# Estimates from a network trained on simulations for materials that may not exist (not simulated directly)

Q: What does ML-r2SCAN+rVV10 with HSE06 band edges give for SrZnO<sub>2</sub> (001) on top of RbYS<sub>2</sub> (0001), coincidence cell 2?
A: The valence offset (film less substrate) is -3.27 eV.